- Nb3PdN in Cmcm, (130) slab: ML-RPBE RPBE-calculated nitrogen adsorption energy ΔE_N* -2.05 eV